Crystal  Space group  Functional  Interband contribution to ε$_2$ at 2 eV
ZrRu2P2  I4/mmm  ML-r2SCAN  17.4